These notes report only estimates from a machine-learned model of what the named methods would give, not calculations or measurements. Some random noise has been added.

The surrogate HSE06 functional places the pair stabilization energy (energy saved by combining two neutral defects into a neutral complex) for substitutional P on the O site with Sr occupying one Si site as its nearest neighbour in Si2N2O (Cmc21) at about 1.76 eV.
Result for Ag substituting for Si as a nearest neighbour of substitutional Te on the C site in SiC (P63mc) (remark: all defects neutral), surrogate HSE06 level, pairwise binding energy: 3.6 eV.
Checked the surrogate HSE06 pair binding energy (neutral charge states, negative if unbound) for one Ag atom in place of a host B atom in the first coordination shell of Bi on the N sublattice in cubic BN and got 1.6 eV.
Surrogate HSE06 complex binding energy (sum of the two neutral formation energies minus that of the neutral pair) for the Sc_i defect and a single H atom replacing Te side by side in ZnTe: 1.6 eV.
We consider Ru occupying one Ti site and N substituting for O side by side in rutile TiO2 (remark: all defects neutral), for which the surrogate HSE06 binding energy is about 1.5 eV.
